# Approximate values from a learned model (not calculations)

With ML-r²SCAN with HSE06 band edges, we obtain for a Mo-on-Er antisite (Mo_{Er}) in orthorhombic Er₂MoO₆ (P2₁2₁2₁) (defect formation energy minimized over growth conditions) (remark: further charges may be stable) a formation energy E_f of the defect with charge +2 for a Fermi level at the top of the valence band of -4.97 eV.
With ML-r²SCAN+rVV10 with HSE06 band edges, we obtain for an In vacancy (V_{In}) in cubic ordered In₀.₇₅Ga₀.₂₅P (P-43m) (defect formation energy minimized over growth conditions) (remark: further charges may be stable) a formation energy E_f of the defect with charge +2 for a Fermi level at the top of the valence band of 1.85 eV.
With ML-r²SCAN with HSE06 band edges, we obtain for an O interstitial (Oᵢ) in orthorhombic CoGaO(BO₃) (Ccc2) (defect formation energy minimized over growth conditions) (remark: further charges may be stable) a formation energy E_f of the defect with charge +2 for a Fermi level at the top of the valence band of 1.95 eV.
With ML-r²SCAN with HSE06 band edges, we obtain for N at the O position (N_{O}) in schafarzikite-type MgSb₂O₄ (defect formation energy minimized over growth conditions) (remark: further charges may be stable) a formation energy E_f of the defect with charge +2 for a Fermi level at the top of the valence band of 2.27 eV.
With ML-r²SCAN with HSE06 band edges, we obtain for an As vacancy (V_{As}) in triclinic BaSrTiNiAsF₇ (P-1) (defect formation energy minimized over growth conditions) (remark: further charges may be stable) a formation energy E_f of the defect with charge +2 for a Fermi level at the top of the valence band of 0.01 eV.
With ML-r²SCAN with HSE06 band edges, we obtain for S at the F position (S_{F}) in tetragonal BaSr₂F₆ (I4/mmm) (defect formation energy minimized over growth conditions) (remark: further charges may be stable) a formation energy E_f of the defect with charge +2 for a Fermi level at the top of the valence band of -2.92 eV.
With ML-r²SCAN with HSE06 band edges, we obtain for a Se vacancy (V_{Se}) in tetragonal LiCuHgSiSe₄ (I-4) (defect formation energy minimized over growth conditions) (remark: further charges may be stable) a formation energy E_f of the defect with charge +2 for a Fermi level at the top of the valence band of 0.66 eV.
With ML-r²SCAN+rVV10 with HSE06 band edges, we obtain for an Au vacancy (V_{Au}) in hexagonal K₅AuAs₂ (P6₃/mmc) (defect formation energy minimized over growth conditions) (remark: further charges may be stable) a formation energy E_f of the defect with charge +2 for a Fermi level at the top of the valence band of 0.54 eV.
Calculations on Li at the Cd position (Li_{Cd}) in cubic ordered Cd₀.₂₅Zn₀.₇₅S (P-43m) (defect formation energy minimized over growth conditions) with ML-r²SCAN with HSE06 band edges (remark: further charges may be stable) yield a formation energy E_f of the defect with charge +2 for a Fermi level at the top of the valence band of 1.09 eV.
With ML-r²SCAN+rVV10 with HSE06 band edges, we obtain for a Sb vacancy (V_{Sb}) in tetragonal silver antimony sulfide (I-42d) (defect formation energy minimized over growth conditions) (remark: further charges may be stable) a formation energy E_f of the defect with charge +2 for a Fermi level at the top of the valence band of 1.09 eV.
With ML-r²SCAN with HSE06 band edges, we obtain for S vacancy in SnS (F-43m) (in the growth that favours it most) (remark: further charges may be stable) a formation energy E_f of the defect with charge +2 for a Fermi level at the top of the valence band of 0.55 eV.
Calculations on S on Mg's site in Cd4MgS5 (Pmmn) (in the growth that favours it most) with ML-r²SCAN with HSE06 band edges (remark: further charges may be stable) yield a formation energy E_f of the defect with charge +2 for a Fermi level at the top of the valence band of 0.65 eV.
With ML-r²SCAN+rVV10 with HSE06 band edges, we obtain for a Te vacancy (V_{Te}) in monoclinic Ti₂TeS₆ (C2/m) (defect formation energy minimized over growth conditions) (remark: further charges may be stable) a formation energy E_f of the defect with charge +2 for a Fermi level at the top of the valence band of 1.03 eV.
With ML-r²SCAN with HSE06 band edges, we obtain for a Cd-on-Se antisite (Cd_{Se}) in tetragonal ordered Mg₀.₂₅Cd₀.₇₅Se (I-42m) (defect formation energy minimized over growth conditions) (remark: further charges may be stable) a formation energy E_f of the defect with charge +2 for a Fermi level at the top of the valence band of -0.44 eV.
With ML-r²SCAN+rVV10 with HSE06 band edges, we obtain for N on Se's site in MgCdSe2 (P3m1) (in the growth that favours it most) (remark: further charges may be stable) a formation energy E_f of the defect with charge +2 for a Fermi level at the top of the valence band of 3.00 eV.
With ML-r²SCAN with HSE06 band edges, we obtain for a Mn vacancy (V_{Mn}) in tetragonal manganese diselenide (P4₂/mnm) (defect formation energy minimized over growth conditions) (remark: further charges may be stable) a formation energy E_f of the defect with charge +2 for a Fermi level at the top of the valence band of 1.33 eV.
Calculations on As at the Te position (As_{Te}) in trigonal BaTiTeO₆ (P-31c) (defect formation energy minimized over growth conditions) with ML-r²SCAN with HSE06 band edges (remark: further charges may be stable) yield a formation energy E_f of the defect with charge +2 for a Fermi level at the top of the valence band of 0.94 eV.
Calculations on N at the O position (N_{O}) in αII-vanadium oxyphosphate (defect formation energy minimized over growth conditions) with ML-r²SCAN+rVV10 with HSE06 band edges (remark: further charges may be stable) yield a formation energy E_f of the defect with charge +2 for a Fermi level at the top of the valence band of 1.69 eV.
With ML-r²SCAN with HSE06 band edges, we obtain for a Ca vacancy (V_{Ca}) in cubic Ca₂Zr₂CO₈ (F-43m) (defect formation energy minimized over growth conditions) (remark: further charges may be stable) a formation energy E_f of the defect with charge +2 for a Fermi level at the top of the valence band of 1.77 eV.
With ML-r²SCAN with HSE06 band edges, we obtain for interstitial Sc in Sc3LuO6 (Cmc21) (in the growth that favours it most) (remark: further charges may be stable) a formation energy E_f of the defect with charge +2 for a Fermi level at the top of the valence band of -4.07 eV.
With ML-r²SCAN with HSE06 band edges, we obtain for C at the O position (C_{O}) in monoclinic ordered In₁.₇₅Ga₀.₂₅O₃ (C2/c) (defect formation energy minimized over growth conditions) (remark: further charges may be stable) a formation energy E_f of the defect with charge +2 for a Fermi level at the top of the valence band of -0.04 eV.
With ML-r²SCAN with HSE06 band edges, we obtain for N at the O position (N_{O}) in rhombohedral gallium(III) oxide (R-3c) (defect formation energy minimized over growth conditions) (remark: further charges may be stable) a formation energy E_f of the defect with charge +2 for a Fermi level at the top of the valence band of -0.11 eV.
With ML-r²SCAN with HSE06 band edges, we obtain for a Cu interstitial (Cuᵢ) in tetragonal tellurium dioxide (P4₁2₁2) (defect formation energy minimized over growth conditions) (remark: further charges may be stable) a formation energy E_f of the defect with charge +2 for a Fermi level at the top of the valence band of -2.03 eV.
Calculations on Cr at the Cu position (Cr_{Cu}) in wurtz-stannite Cu₂MgSiSe₄ (defect formation energy minimized over growth conditions) with ML-r²SCAN with HSE06 band edges (remark: further charges may be stable) yield a formation energy E_f of the defect with charge +2 for a Fermi level at the top of the valence band of 1.28 eV.